Note: every value here is a machine-learned estimate of the named method's result; none was calculated or measured. Some random noise has been added.

The short answer is that the ML-predicted r2SCAN film-substrate work of separation (including relaxation, with the impurity remaining on the surface where it is more stable) for FeB-type TiB(210) covered first with 0.83 ML of Al and then with Cr(110) (remark: not checked against measurements) is about 3.49 J/m².
For the As3V complex in germanium with the H_i defect attached, ML-predicted HSE06 gives the capture energy (drop in energy on adding one neutral interstitial to the neutral cluster) as 1.90 eV.
Entry for α-silicon nitride-type Si3N4(0001) covered first with a sheet density of 8.7e14 Cl atoms per cm² and then with Li(110) (remark: not checked against measurements): ML-predicted r2SCAN relaxed interfacial work of separation = 1.5 J/m2.
Checked the ML-predicted HSE06 binding energy (neutral pair relative to its separate neutral parts, positive if bound) for the 1NN complex of one Te atom in place of a host O atom with one Se atom in place of a host O atom in fluorite CeO2 and got 0.43 eV.
Turning to interstitial Nb at the Si(001) face beneath a layer of YIr (remark: an idealized interface), the ML-predicted r2SCAN dopant segregation energy (best interface site relative to the semiconductor interior, negative if the interface is preferred) amounts to about -1.55 eV.
